# Values estimated by a neural network for materials that may not exist

At the ML-r2SCAN with HSE06 band edges level, Pt2Ge on c-BN (001) (remark: this method failed a lab check) shows a barrier height ΦBn of 3.34 eV.
At the ML-r2SCAN with HSE06 band edges level, Sc3Si5 on Ga2AsP (001) (remark: this method failed a lab check) shows a barrier height ΦBn of 0.79 eV.
According to ML-r2SCAN with HSE06 band edges, YCo3 on Si (110), with interfacial B (remark: this method failed a lab check) has a barrier height ΦBn of 0.47 eV.
According to ML-r2SCAN with HSE06 band edges, Pt2Te3 on AlGaN2 (0001) (remark: this method failed a lab check) has a barrier height ΦBn of 1.11 eV.
At the ML-r2SCAN with HSE06 band edges level, VPt on BeTe (001) (remark: this method failed a lab check) shows a barrier height ΦBn of 2.10 eV.
According to ML-r2SCAN with HSE06 band edges, Ti2Pd3 on CdTe (001) (remark: this method failed a lab check) has a barrier height ΦBn of 0.41 eV.
At the ML-r2SCAN with HSE06 band edges level, ScZn on ZnO(0001) (remark: this method failed a lab check) shows a barrier height ΦBn of -0.54 eV.
At the ML-r2SCAN with HSE06 band edges level, Ta2AlC on Ga2AsSb(001) (remark: this method failed a lab check) shows a barrier height ΦBn of -0.04 eV.
According to ML-r2SCAN with HSE06 band edges, NbO on N-terminated diamond (100) (remark: this method failed a lab check) has a barrier height ΦBn of 3.61 eV.
According to ML-r2SCAN with HSE06 band edges, LaNi3 on InAs (100) (remark: this method failed a lab check) has a barrier height ΦBn of -0.73 eV.
At the ML-r2SCAN with HSE06 band edges level, HfW2 on diamond (110) (remark: this method failed a lab check) shows a barrier height ΦBn of 4.30 eV.
At the ML-r2SCAN with HSE06 band edges level, Pd5In3 on Ge(001) (remark: this method failed a lab check) shows a barrier height ΦBn of 0.62 eV.
At the ML-r2SCAN with HSE06 band edges level, NbSn2 on 6H-SiC (0001) (remark: this method failed a lab check) shows a barrier height ΦBn of 0.69 eV.
According to ML-r2SCAN with HSE06 band edges, VP on CdS (0001) (remark: this method failed a lab check) has a barrier height ΦBn of 0.23 eV.
At the ML-r2SCAN with HSE06 band edges level, GdSi2 on InP(001) (remark: this method failed a lab check; 4f levels left out) shows a barrier height ΦBn of 0.23 eV.
At the ML-r2SCAN with HSE06 band edges level, Cr2AlC on 4H-SiC (0001) (remark: this method failed a lab check) shows a barrier height ΦBn of 1.17 eV.
At the ML-r2SCAN with HSE06 band edges level, ZrIr3 on 3C-SiC (110) (remark: this method failed a lab check) shows a barrier height ΦBn of 0.65 eV.
At the ML-r2SCAN with HSE06 band edges level, Li on GaN (0001) (remark: this method failed a lab check) shows a barrier height ΦBn of 0.40 eV.
According to ML-r2SCAN with HSE06 band edges, ScNi2 on α-Ga2O3 (0001) (remark: this method failed a lab check) has a barrier height ΦBn of 0.04 eV.
According to ML-r2SCAN with HSE06 band edges, FeB4 on ZnO (0001) (remark: this method failed a lab check) has a barrier height ΦBn of -0.60 eV.
According to ML-r2SCAN with HSE06 band edges, MnSi on AlN (0001) (remark: this method failed a lab check) has a barrier height ΦBn of 2.29 eV.
At the ML-r2SCAN with HSE06 band edges level, TiPdGe on ZnSe (001) (remark: this method failed a lab check) shows a barrier height ΦBn of 1.02 eV.
According to ML-r2SCAN with HSE06 band edges, Ir2P on Ge (100) (remark: this method failed a lab check) has a barrier height ΦBn of 0.56 eV.
According to ML-r2SCAN with HSE06 band edges, CrB on c-BN (001) (remark: this method failed a lab check) has a barrier height ΦBn of 3.08 eV.
According to ML-r2SCAN with HSE06 band edges, Pt3Si on diamond (110) (remark: this method failed a lab check) has a barrier height ΦBn of 4.28 eV.
According to ML-r2SCAN with HSE06 band edges, PtSn on ZnO(000-1) (remark: this method failed a lab check) has a barrier height ΦBn of 0.37 eV.
At the ML-r2SCAN with HSE06 band edges level, ScB2 on 3C-SiC(110) (remark: this method failed a lab check) shows a barrier height ΦBn of 0.65 eV.
At the ML-r2SCAN with HSE06 band edges level, ZrZn2 on AlN (000-1) (remark: this method failed a lab check) shows a barrier height ΦBn of 2.80 eV.
At the ML-r2SCAN with HSE06 band edges level, Re on AlGaN2 (000-1) (remark: this method failed a lab check) shows a barrier height ΦBn of 1.66 eV.
At the ML-r2SCAN with HSE06 band edges level, VPd3 on CdSe (0001) (remark: this method failed a lab check) shows a barrier height ΦBn of -0.18 eV.
According to ML-r2SCAN with HSE06 band edges, VSi2 on ZnO (000-1) (remark: this method failed a lab check) has a barrier height ΦBn of -0.07 eV.
According to ML-r2SCAN with HSE06 band edges, SrSi on β-Ga2O3 (001) (remark: this method failed a lab check) has a barrier height ΦBn of -0.16 eV.